# Approximate values from a learned model for possibly hypothetical materials

Cr2O8Ti [C2/c, #15]
functional: ML-r2SCAN+U
average electron effective mass: 2.52 m_e

C8H6MgClN3O3S [P2_1, #4]
functional: ML-r2SCAN+rVV10
average electron effective mass: 6.8 m_e

Br6NpPb [C2/m, #12]
functional: ML-r2SCAN+rVV10
average electron effective mass: 9.3 m_e

Nb2O5Pb [C2/c, #15]
functional: ML-r2SCAN+U
average electron effective mass: 1.41 m_e

CaBi2O4 [Pnma]
functional: ML-r2SCAN meta-GGA
average electron effective mass: 0.76 m_e

Rb2KAl3F12 [P21/m]
functional: ML-r2SCAN meta-GGA
average electron effective mass: 0.56 m_e

RbAsSO6 [P6/mmm]
functional: ML-r2SCAN meta-GGA
average electron effective mass: 0.75 m_e

OSnSr3 [Pnma, #62]
functional: ML-r2SCAN+rVV10, without spin-orbit coupling, over all directions
average electron effective mass: 0.196 m_e